Surrogate-model predictions

## tin(II) oxide in #129, indium interstitial migration, tetragonal, 3+ charge state
ML-predicted r2SCAN meta-GGA results
migration barrier: 0.77 eV

## zinc telluride, vanadium interstitial migration, 1+ charge state
ML-estimated r2SCAN meta-GGA results
migration barrier: 0.84 eV